Neural-network predictions (not simulated directly).

1. CoCl2 in P21, Co migration by the vacancy mechanism, charge: 2, path: the easiest: ML-HSE06 on a learned potential's paths migration barrier 0.73 eV
2. RhI2 (0001) in P63/mmc, No. 194: ML-r2SCAN+D4 surface energy 0.11 J/m²
3. amorphous Si58Al26B11La5 oxide: ML-r²SCAN (remark: a learned potential made the glass) static dielectric constant 5.42
4. RbK2AlAs2 in Ibam, at 300 K: ML-r²SCAN isotopically pure lattice thermal conductivity 1.20 W/(m K)
5. CuYO2 in P63/mmc, No. 194, Cl replacing O (Cl_O): ML-r2SCAN with HSE06 band edges (remark: further charges may be stable) transition level above valence band (+1/0) 2.60 eV
6. gold(111)/ML bismuth oxyiodide junction: ML-r2SCAN+rVV10 with HSE06 band edges (remark: this method failed a lab check) electron barrier -0.23 eV
7. Al5Mg5Si3Ge2F5 in I4mm, No. 107: ML-r²SCAN plasma frequency 2.65 eV
8. CoMnFeO5 (131) in C2/m, No. 12: ML-r2SCAN+U ionization energy 6.40 eV